Surrogate-model predictions

compound, method, remark, work of separation [J/m²]
hexagonal CdS(0001)A/InSe(0001) [P-6m2] interface, estimated r2SCAN+rVV10, -, 0.28
LuIr₂(100)/TaTe₂(20-1) interface, estimated r2SCAN+rVV10, -, 1.68
TaSb₂(001)/CdO(100) interface, estimated r2SCAN+rVV10, this method failed a lab check: work of separation, 2.33
CoPt(100)/CuGaTe₂(110) interface, estimated r2SCAN+rVV10, this method failed a lab check: work of separation, 1.96
Pm-3m HfRu(110) on P-3m1 TiTe2(0001), estimated r2SCAN+rVV10, -, 1.94
Ir(100)/Bi₂MgO₆(100) interface, estimated r2SCAN+rVV10, this method failed a lab check: work of separation, 3.47
P63/mmc Hf3Al3C5(0001) on I41/amd BaCu2O2(001), estimated r2SCAN+rVV10, this method failed a lab check: work of separation, 2.34
MnPd(001)/NaCl(100) interface, estimated r2SCAN+rVV10, this method failed a lab check: work of separation, 0.59